Estimates for ideal, clean interfaces

Q: What does ML-predicted r²SCAN+rVV10 give for the Mo₂C(101)/W₂C(101) interface?
A: The W_sep is 6.93 J/m².

Q: What does ML-predicted r²SCAN+rVV10 give for the MgCl₂(0001)/CsF(100) interface?
A: The W_sep is 0.18 J/m².

Task: estimate the ML-predicted r²SCAN+rVV10 result for the Nb₄AlC₃(0001)/LaH₂(111) interface.
Answer: W_sep 2.21 J/m²

Q: What does ML-predicted r²SCAN+rVV10 give for Cmcm TaB(111) on Fm-3m ScSb(100)?
A: The W_sep is 2.05 J/m².

Task: estimate the ML-predicted r²SCAN+rVV10 result for the HfB₂(112̄0)/Au(110) interface.
Answer: W_sep 3.19 J/m²

Task: estimate the ML-predicted r²SCAN+rVV10 result for the Th(100)/CuGaS₂(101) interface (remark: this method failed a lab check: work of separation).
Answer: W_sep 2.16 J/m²

Task: estimate the ML-predicted r²SCAN+rVV10 result for the CuGaSe₂(101)/cubic PbTiO₃(110) interface.
Answer: W_sep 0.73 J/m²

Q: What does ML-predicted r²SCAN+rVV10 give for the RbHoS₂(0001)/rhombohedral MoS₂(0001) interface?
A: The W_sep is 0.23 J/m².

Q: What does ML-predicted r²SCAN+rVV10 give for the Ti₃B₄(001)/Ti₂GaN(0001) interface?
A: The W_sep is 3.56 J/m².

Task: estimate the ML-predicted r²SCAN+rVV10 result for the LaNi₂(110)/MgCu₂(110) interface.
Answer: W_sep 3.1 J/m²

Task: estimate the ML-predicted r²SCAN+rVV10 result for the tetragonal YSi₂(001)/TiN(100) interface.
Answer: W_sep 1.28 J/m²

Q: What does ML-predicted r²SCAN+rVV10 give for the Cu₃Al(100)/MnTiO₃(0001) interface (remark: this method failed a lab check: work of separation)?
A: The W_sep is 1.24 J/m².

Q: What does ML-predicted r²SCAN+rVV10 give for the BiInO₃(100)/InGaP₂(100) [zincblende (110)] interface?
A: The W_sep is 1.36 J/m².

Q: What does ML-predicted r²SCAN+rVV10 give for Fm-3m Ac(110) on Im-3m Ta(110)?
A: The W_sep is 2.26 J/m².

Q: What does ML-predicted r²SCAN+rVV10 give for the PbClF(001)/Sb₂Se₃(101) interface?
A: The W_sep is 0.21 J/m².

Task: estimate the ML-predicted r²SCAN+rVV10 result for the Mn₃Ga(001)/Rh₂P(100) interface.
Answer: W_sep 5.32 J/m²

Q: What does ML-predicted r²SCAN+rVV10 give for the Na₂S₅(110)/NaCl(100) interface?
A: The W_sep is 0.21 J/m².

Q: What does ML-predicted r²SCAN+rVV10 give for the InBi(001)/LiTa₃O₈(010) interface (remark: this method failed a lab check: work of separation)?
A: The W_sep is 0.46 J/m².

Q: What does ML-predicted r²SCAN+rVV10 give for the Pt₂Ge₃(100)/YPO₄(100) interface (remark: this method failed a lab check: work of separation)?
A: The W_sep is 0.73 J/m².

Task: estimate the ML-predicted r²SCAN+rVV10 result for the SnO₂(100)/OsAl₂(001) interface.
Answer: W_sep 3.05 J/m²

Q: What does ML-predicted r²SCAN+rVV10 give for P63/mmc Ti3Al(0001) on Fd-3m NdPt2(111)?
A: The W_sep is 3.81 J/m².

Task: estimate the ML-predicted r²SCAN+rVV10 result for the AlN(101̄0)/Na₂HgO₂(001) interface.
Answer: W_sep 1.06 J/m²

Q: What does ML-predicted r²SCAN+rVV10 give for R-3m YOF(0001) on R-3m Bi2Te3(0001)?
A: The W_sep is 0.24 J/m².

Task: estimate the ML-predicted r²SCAN+rVV10 result for Pbcn V2C(110) on Fm-3m Cs2TeCl6(110) (remark: this method failed a lab check: work of separation).
Answer: W_sep 1.86 J/m²

Task: estimate the ML-predicted r²SCAN+rVV10 result for the tetragonal YSi₂(001)/Ba₂Nb₅O₉(001) interface.
Answer: W_sep 1.25 J/m²

Q: What does ML-predicted r²SCAN+rVV10 give for the cubic HfO₂(111)/AuI(001) interface?
A: The W_sep is 0.26 J/m².

Q: What does ML-predicted r²SCAN+rVV10 give for the AlInP₂(100) [zincblende (110)]/InSe(0001) (P6̄m2) interface?
A: The W_sep is 0.21 J/m².

Q: What does ML-predicted r²SCAN+rVV10 give for the NbBO₄(110)/ZnSiO₃(100) interface?
A: The W_sep is 0.77 J/m².

Task: estimate the ML-predicted r²SCAN+rVV10 result for the Ba₃Nb₂O₈(0001)/Cu₂CdGeS₄(110) interface.
Answer: W_sep 0.73 J/m²

Q: What does ML-predicted r²SCAN+rVV10 give for the Na(110)/tetragonal BaTiO₃(110) interface (remark: this method failed a lab check: work of separation)?
A: The W_sep is 1.01 J/m².

Task: estimate the ML-predicted r²SCAN+rVV10 result for the Ag₃Sn(001)/FeNi₃(100) interface.
Answer: W_sep 2.92 J/m²

Q: What does ML-predicted r²SCAN+rVV10 give for the TmMg(110)/HfN(100) interface?
A: The W_sep is 2.36 J/m².